Surrogate-model predictions

{"formula": "δ-NbN (100)/tetragonal Ba₂ZnN₂ (110) interface", "xc": "ML-r²SCAN+rVV10", "remark": "this method failed a lab check: work of separation", "interface separation energy [J/m²]": 1.43}
{"formula": "WC-type MoP (10-10)/MoSi2-type TaNi₂ (112) interface", "xc": "ML-r²SCAN+rVV10", "interface separation energy [J/m²]": 4.2}
{"formula": "bcc V (110)/tetragonal Mo₃B₂ (100) interface", "xc": "ML-r²SCAN+rVV10", "interface separation energy [J/m²]": 5.41}
{"formula": "α-Pa (101)/tetragonal Zr₂Si (211) interface", "xc": "ML-r²SCAN+rVV10", "interface separation energy [J/m²]": 3.46}
{"formula": "Fm-3m Rb2S(111) on P21/m HfSe3(001)", "xc": "ML-r²SCAN+rVV10", "interface separation energy [J/m²]": 0.26}
{"formula": "orthorhombic Pd₃Te₂ (010)/cubic SrMg (110) interface", "xc": "ML-r²SCAN+rVV10", "interface separation energy [J/m²]": 2.2}
{"formula": "orthorhombic Mo₂C (010)/tetragonal Nb₃Si₂ (110) interface", "xc": "ML-r²SCAN+rVV10", "interface separation energy [J/m²]": 4.93}
{"formula": "bcc W (100)/orthorhombic PdGe (101) interface", "xc": "ML-r²SCAN+rVV10", "interface separation energy [J/m²]": 3.99}
{"formula": "hexagonal Ta₂AlC (0001)/tetragonal CdAs₂ (100) interface", "xc": "ML-r²SCAN+rVV10", "remark": "this method failed a lab check: work of separation", "interface separation energy [J/m²]": 2.98}
{"formula": "rock-salt LuN (100)/monoclinic TaON (100) interface", "xc": "ML-r²SCAN+rVV10", "interface separation energy [J/m²]": 1.45}
{"formula": "monoclinic Ni₅Ge₃ (100)/tetragonal TaMoN (001) interface", "xc": "ML-r²SCAN+rVV10", "interface separation energy [J/m²]": 2.13}
{"formula": "Ni (111)/V₂C (110)", "xc": "ML-r²SCAN+rVV10", "remark": "this method has passed no lab check, and failed one on pairs that react", "work of interfacial separation per unit area [J/m²]": 4.24}
{"formula": "tetragonal BaNb₇O₉ (001)/rhombohedral RbLuSe₂ (0001) interface", "xc": "ML-r²SCAN+rVV10", "remark": "this method failed a lab check: work of separation", "interface separation energy [J/m²]": 0.35}
{"formula": "orthorhombic Y₄C₅ (100)/hexagonal Re (0001) interface", "xc": "ML-r²SCAN+rVV10", "interface separation energy [J/m²]": 2.28}
{"formula": "cubic YPd₃ (110)/cubic Ir (110) interface", "xc": "ML-r²SCAN+rVV10", "interface separation energy [J/m²]": 3.86}
{"formula": "P42/mnm RuO2(101) on R-3m B6O(10-11)", "xc": "ML-r²SCAN+rVV10", "remark": "this method failed a lab check: work of separation", "interface separation energy [J/m²]": 3.91}
{"formula": "cubic LaTe (100)/tetragonal BPO₄ (100) interface", "xc": "ML-r²SCAN+rVV10", "remark": "this method failed a lab check: work of separation", "interface separation energy [J/m²]": 0.63}
{"formula": "B2 PrMg (110)/cubic YIr₂ (110) interface", "xc": "ML-r²SCAN+rVV10", "interface separation energy [J/m²]": 3.51}
{"formula": "orthorhombic ThS₂ (100)/tetragonal SmSF (001) interface", "xc": "ML-r²SCAN+rVV10", "interface separation energy [J/m²]": 0.77}
{"formula": "monoclinic Ta₆S (10-1)/bcc Na (111) interface", "xc": "ML-r²SCAN+rVV10", "interface separation energy [J/m²]": 1.15}
{"formula": "cubic LuPd (100)/fluorite-type NiSi₂ (111) interface", "xc": "ML-r²SCAN+rVV10", "interface separation energy [J/m²]": 3.36}
{"formula": "tetragonal Ta₅Ge₃ (110)/CaCu5-type YCo₅ (10-10) interface", "xc": "ML-r²SCAN+rVV10", "interface separation energy [J/m²]": 4.95}
{"formula": "V (110)/Ga-terminated Ti₂GaC (0001)", "xc": "ML-r²SCAN+rVV10", "remark": "this method has passed no lab check, and failed one on pairs that react", "work of interfacial separation per unit area [J/m²]": 4.05}
{"formula": "fcc Pt (100)/rhombohedral NaLuS₂ (10-14) interface", "xc": "ML-r²SCAN+rVV10", "remark": "this method failed a lab check: work of separation", "interface separation energy [J/m²]": 1.72}